Surrogate-model predictions

ML-r2SCAN run on SiO2 (space group P3221), interstitial Sb atom carrying total charge 0, α-quartz finished: energy barrier for diffusion (excluding formation) = 0.54 eV
ML-HSE06 run on Ga2O3 (space group C2/m), Zn_Ga–V_Ga complex in the -3 charge state, β-phase finished: long-range migration barrier = 2.21 eV
estimated r2SCAN run on ZrO2, Mo atom at an interstitial site in charge state 0, tetragonal finished: diffusion barrier = 1.97 eV
surrogate HSE06 run on SiC, C-site I with an adjacent C vacancy with charge -1, 3C finished: long-range migration barrier = 5.08 eV
ML-predicted r2SCAN run on GaAs (space group F-43m), Cr_int [+2], zinc-blende finished: migration barrier = 0.63 eV
ML-predicted r2SCAN run on Y3Al5O12 (space group Ia-3d), Ca migration by the interstitial mechanism, garnet, charge +2 finished: migration barrier = 0.89 eV
estimated r2SCAN run on Al2O3, Ni_Al–V_Al complex in charge state 0, corundum finished: kinetic barrier to long-range diffusion = 3.02 eV
surrogate r2SCAN run on YF3, +1 state of Ga in interstitial configuration, orthorhombic finished: migration barrier = 0.88 eV
ML-HSE06 run on wurtzite AlN, C(i) in charge state +4 finished: migration barrier = 1.85 eV
surrogate r2SCAN run on BeO (space group P63mc), C_Be–V_Be pair in charge state -2, wurtzite finished: energy barrier for diffusion (excluding formation) = 2.34 eV
ML-estimated r2SCAN run on ZnS (space group F-43m), Ga on interstitial sites in charge state +1, zinc-blende finished: kinetic barrier to long-range diffusion = 0.94 eV
ML-estimated HSE06 run on TiO2, +3 state of the Ni interstitial, rutile finished: kinetic barrier to long-range diffusion = 0.9 eV
ML-r2SCAN meta-GGA run on HfO2 (hafnium(IV) oxide) (space group Pca2_1), interstitial vanadium diffusion, polar orthorhombic, q = +3 finished: migration barrier = 2.55 eV
estimated r2SCAN run on WSe2 (space group P63/mmc), F migration by the interstitial mechanism, bulk 2H, charge +1 finished: migration enthalpy = 1.34 eV
surrogate r2SCAN run on GaP (space group F-43m), N in interstitial configuration in charge state 0, zinc-blende finished: rate-limiting migration barrier = 1.35 eV
ML-predicted r2SCAN run on ZnTe (space group F-43m), Zr migration by the interstitial mechanism, zinc-blende, charge +2 finished: diffusion barrier = 1.46 eV
ML-estimated HSE06 run on Ge, +1 state of Mn(i), diamond-cubic finished: migration barrier = 0.37 eV
ML-estimated r2SCAN run on GaN (space group P63mc), vacancy-mediated Te diffusion, wurtzite, on N's site, paired with a vacancy of N, charge +4 finished: long-range migration barrier = 3.32 eV
ML-predicted r2SCAN run on fluorite CaF2, 0 state of Cu in interstitial configuration finished: migration barrier = 1.17 eV
estimated HSE06 run on InGaZnO4 (space group P2/m), Ti_int in the +2 charge state, ordered crystalline finished: energy barrier for diffusion (excluding formation) = 1.22 eV
ML-estimated r2SCAN run on SiGe, ordered as zinc blende (the real alloy is random), +2 state of Zr_int finished: hopping barrier for long-range diffusion = 1.95 eV
surrogate HSE06 run on Si3N4, interstitial Ga, q = +3, β-phase finished: rate-limiting migration barrier = 0.13 eV
ML-predicted r2SCAN run on CdTe, interstitial Cr atoms carrying total charge +2, zinc-blende finished: activation energy for migration = 0.66 eV
estimated HSE06 run on YOF (space group R-3m), +4 state of Sn in interstitial configuration, rhombohedral finished: hopping barrier for long-range diffusion = 2.57 eV